Estimates for ideal, clean interfaces

## Hf2S (10-12)/Ca4Sb2O (001)
ML-predicted r2SCAN+rVV10 results
remark: this method failed a lab check: work of separation
ideal work of separation: 1.46 J/m^2

## I4/mcm Ir3Si(101) on I-42d CuInSe2(101)
ML-predicted r2SCAN+rVV10 results
remark: this method failed a lab check: work of separation
ideal work of separation: 1.81 J/m^2

## Ti5Si3 (10-11)/InS (010)
ML-predicted r2SCAN+rVV10 results
remark: this method failed a lab check: work of separation
ideal work of separation: 3.03 J/m^2

## Fm-3m ScSb(100) on Fd-3m LaRu2(100)
ML-predicted r2SCAN+rVV10 results
ideal work of separation: 1.99 J/m^2

## Zn (0001)–B-terminated MgB2 (10−14) (aluminium diboride structure) interface
ML-predicted r2SCAN+rVV10 results
remark: this method has passed no lab check, and failed one on pairs that react
ideal work of separation: 1.42 J/m^2

## Pm-3m PdCu3(110) on P4/nmm NdOBr(001)
ML-predicted r2SCAN+rVV10 results
remark: this method failed a lab check: work of separation
ideal work of separation: 0.52 J/m^2

## K (110)/ZrB12 (100)
ML-predicted r2SCAN+rVV10 results
ideal work of separation: 1.28 J/m^2

## Ir (100)/NbIr (101)
ML-predicted r2SCAN+rVV10 results
ideal work of separation: 5.64 J/m^2